Surrogate-model predictions

4H-SiC [P6<sub>3</sub>mc, no. 186], Cl–F defect pair (Cl<sub>C</sub>–F<sub>C</sub>)
functional: surrogate HSE06
complex binding energy ((Cl<sub>C</sub>–F<sub>C</sub>)<sup>•••</sup> formed from Cl<sub>C</sub><sup>••</sup> + F<sub>C</sub><sup>•</sup>, energy released on pairing): 0.51 eV

diamond cubic Si [Fd-3m], Ba on Si's site next to Te on Si's site
functional: ML-predicted HSE06
complex binding energy (neutral defects, energy released on pairing): 2.23 eV